Estimates, from a fitted model

For each compound: ML-estimated melting temperature [K]; ML-estimated bulk modulus B [gigapascals]; ML-estimated highest Raman-active frequency [cm⁻¹]; ML-estimated volume per atom V₀ [Å³]
Ga3Co4O 1293, 181, 404, 11.62
Yb3In 1111, 28.6, 124, 32.9
AlAgCl4 470, 13.3, 484, 27.0
TlBiO2 960, 27.7, 498, 19.65
SmGaO3 2025, 185, 684, 11.34
Ce11In10 1483, 53, 132, 29.7
CaSb 1491, 42.0, 215, 31.5
Si2Ge5 (space group P6_3/mmc) 1107, 79, 432, 21.8
Sr3SbCl3 (space group P-3m1) 1394, 31.2, 196, 33.0
F 78.0, 4.01, 1108, 15.15
Tm26Ge9Rh8 1618, 81, 222, 22.7
BaSnTeSe2 1094, 27.0, 232, 32.7
V2Ga 1670, 151, 316, 14.04
SrGa2SnSe6 1128, 35.3, 278, 26.9
CoBr3 503, 14.9, 276, 26.4
DyTeI 1535, 21.6, 171, 37.7
VNi 1645, 187, 265, 12.13
Mn8Nb3 1665, 148, 306, 13.52
RhN 1704, 285, 605, 10.16
Eu6Bi4O15 1759, 111, 593, 15.35
LiZnF3 1024, 79, 546, 10.26
Dy26Fe8In9 1206, 62, 188, 25.5
Pm2Se3 1986, 76, 206, 25.4
Cs24Pm2Ti3O21 1020, 28.8, 580, 26.7